Formula	Space group	Theory	Remark	Result
junction between In0.5Al0.5As0.625Sb0.375 and MgSe on a (001) InP substrate	-	ML-HSE06 + spin-orbit coupling	this method failed a lab check	valence band offset E_v(In0.5Al0.5As0.625Sb0.375) − E_v(MgSe) 2.18 eV
tetragonal ZnGa2HfAs4	I-42m	ML-GW (G₀W₀@r2SCAN)	-	predicted bandgap 1.55 eV